However they are worded, all statements below give machine-learned estimates of the named method's results, not calculations or measurements. Some random noise has been added.

For Co on Zr's site next to interstitial Fe in monoclinic ZrO2 (P21/c), the pairing energy (neutral pair from neutral constituents, energy cost of separating the pair) expected from ML-HSE is about 5.3 eV.
Next is the Re(0001)/MoO$_{2}$($\bar{1}$01) interface after the addition of an amount of nitrogen equivalent to 0.23 ML (remark: this method has passed no lab check, and failed one on pairs that react), where ML-r2SCAN+rVV10 puts the relaxed work of separation (cost per unit area of detaching the film, with the impurity on the more favourable face) at 2.0 J/m^2.
According to ML-r²SCAN, the segregation energy per atom (most stable interface position minus a position inside the semiconductor) for the platinum interstitial at an interface site in the VSi$_{2}$/Ge(001) stack (remark: an idealized interface) equals -3.0 eV.
As for substitutional gallium on the Mo site immediately neighbouring a vacant Mo site in ML MoSe$_{2}$, the neutral-pair binding energy (positive when the pair is more stable than its separate neutral parts) with ML-HSE comes out at about 1.1 eV.
Checked the ML-HSE binding energy for neutral pair from neutral constituents (positive if bound) for Zr at a substitutional site adjacent to C at a substitutional site in diamond-cubic germanium (Fd3̄m, cubic) and got about 1.32 eV.
ML-HSE predicts the incremental interstitial binding energy for gold at an interstitial site bound to a complex of one vacancy and two In on adjoining lattice sites in Si-I (remark: all defects neutral) to be about 4.1 eV.
The value we adopt for the ML-HSE binding energy of the complex (> 0 is attractive) for neutral defects of a N-on-O substitution adjacent to Ag in an interstitial position in cubic Sc2O3 (Ia-3) is 4.0 eV.
For Cl on Se's site next to interstitial Ta in zinc-blende ZnSe (F-43m), we find the ML-HSE complex binding energy for neutral defects (energy released on pairing) to be about 0.49 eV.
In the case of a single chromium interstitial bound to the AlV cluster in diamond cubic Si (Fd-3m) (remark: all defects neutral), the interstitial-to-cluster binding energy from ML-HSE is 2.3 eV.
The ML-HSE number for the binding energy (positive if they attract) (between neutral defects) of H on N's site next to S on N's site in h-BN (P63/mmc) is 5.8 eV.
The full dissociation energy (cost of separating the cluster into a vacancy and individual dopants, all neutral) for a vacancy with one N and two B on neighbouring lattice sites in diamond cubic Si (Fd-3m), according to ML-HSE, is about 3.54 eV.
